In<sub>2</sub>SiAs<sub>2</sub> in R3m, No. 160
functional: ML-r2SCAN
formation energy from the elements: -0.20 eV per atom